Estimates, from a fitted model

# ML-estimated band gap energy [eV]
Sr0.98Ba0.02Co2O4 is 1.33
Ba2ScGaO5 (Ima2, no. 46) is 4.61
Ba2HfRuO6 is 1.23
ZrSe4Br6 is 1.96
Cs0.94Rb0.06MgCl3 is 8.47
Gd2LiO6Sb is 4.78
ScLaZn3Ge3O12 is 4.48
CeAg6Sn3As7O22 is 2.65